# Learned estimates of DFT results for known or invented materials (not first-principles results)

Task: estimate the ML-r²SCAN result for ordered K1.5Rb0.5AgF8 (C2/m, monoclinic).
Answer: effective mass of electrons 8.1 m0

Q: What does ML-r²SCAN+rVV10 give for paired Te-on-Er and Er-on-Te antisites in KErTe2 (R-3m, rhombohedral) (charge: 0)?
A: The total energy change on exchanging the positions of two nearby atoms is 6.82 eV.